Estimated by a model fitted to DFT

ML-predicted r2SCAN+rVV10 run on C2/m Hf₂Te(100) covered by P4/mmm FePt(101) finished: work of separation = 2.7 J/m²
ML-predicted r2SCAN+rVV10 run on P6₃/mmc Pt₂B(0001) covered by P6/mmm TiB₂(101̄1) finished: work of separation = 3.8 J/m²
ML-predicted r2SCAN+rVV10 run on film of Al(001) on Hf-terminated HfB₂(0001) (remark: this method has passed no lab check, and failed one on pairs that react) finished: work of separation = 4 J/m²
ML-predicted r2SCAN+rVV10 run on P42/mnm TaO2(101) on Pnma LaFeO3(110) (remark: this method failed a lab check: work of separation) finished: work of separation = 2.4 J/m²
ML-predicted r2SCAN+rVV10 run on Cmcm SrSn(001) covered by I4/mmm Pt₂Si(100) finished: work of separation = 2 J/m²
ML-predicted r2SCAN+rVV10 run on R3̄m Ba₃P₂O₈(0001) covered by P3₁21 GeO₂(101̄0) finished: work of separation = 1 J/m²
ML-predicted r2SCAN+rVV10 run on Cmcm ScGe(001) covered by Pm3̄n Nb₃Sn(110) finished: work of separation = 3.4 J/m²
ML-predicted r2SCAN+rVV10 run on F4̄3m ZnSe(100) covered by P4/nmm CaHBr(001) finished: work of separation = 0.4 J/m²
ML-predicted r2SCAN+rVV10 run on Fm3̄m LuN(100) covered by I4/mcm V₅Si₃(100) (remark: this method failed a lab check: work of separation) finished: work of separation = 3.9 J/m²
ML-predicted r2SCAN+rVV10 run on film of Ca(001) on La₂SiO₅(1̄01) (remark: this method failed a lab check: a work of adhesion's change between two substrates) finished: work of separation = 0.9 J/m²
ML-predicted r2SCAN+rVV10 run on Pm3̄m CsHgF₃(100) covered by Fd3̄m Pd₁₃Te₃(100) (remark: this method failed a lab check: work of separation) finished: work of separation = 1.2 J/m²
ML-predicted r2SCAN+rVV10 run on Cmcm SrSn(111) on R-3m Ti5Al2C3(0001) finished: work of separation = 2.3 J/m²
ML-predicted r2SCAN+rVV10 run on P-62m Pd2Ge(10-10) on P4/nbm BaAl2Te4(100) (remark: this method failed a lab check: work of separation) finished: work of separation = 0.8 J/m²
ML-predicted r2SCAN+rVV10 run on P6/mmm SrAg₅(112̄1) covered by Fd3̄m ZrMo₂(110) finished: work of separation = 2.6 J/m²
ML-predicted r2SCAN+rVV10 run on Pbam Ru5Si3(010) on Pm-3m NdCd(110) finished: work of separation = 3.6 J/m²
ML-predicted r2SCAN+rVV10 run on P4̄3n Ag₃PO₄(110) covered by Pna2₁ BiInO₃(010) finished: work of separation = 1 J/m²
ML-predicted r2SCAN+rVV10 run on film of CuPd(110) on Mo-terminated Mo₃Si(001) (remark: this method has passed no lab check, and failed one on pairs that react) finished: work of separation = 3.7 J/m²
ML-predicted r2SCAN+rVV10 run on F4̄3m BeS(110) covered by I4̄2m Cu₂CdGeTe₄(110) finished: work of separation = 0.4 J/m²
ML-predicted r2SCAN+rVV10 run on film of Ir(001) on CoO-terminated PtCoO₂(011̄1) (remark: this method has passed no lab check, and failed one on pairs that react) finished: work of separation = 3.1 J/m²
ML-predicted r2SCAN+rVV10 run on C2/m CuAl(112̄) covered by P6̄m2 TaN(101̄0) finished: work of separation = 2.1 J/m²
ML-predicted r2SCAN+rVV10 run on F4̄3m TiNiSn(110) covered by Pm3̄m ErMg(110) (remark: this method failed a lab check: work of separation) finished: work of separation = 2.9 J/m²
ML-predicted r2SCAN+rVV10 run on I4/mcm Zr2Ni(110) on P-3m1 TiSe2(0001) finished: work of separation = 2.4 J/m²
ML-predicted r2SCAN+rVV10 run on I4₁/amd Sn(101) covered by I4/mcm Fe₂B(101) finished: work of separation = 2.6 J/m²
ML-predicted r2SCAN+rVV10 run on Pnma K2SO4(100) on Pnna SnWO4(010) finished: work of separation = 0.5 J/m²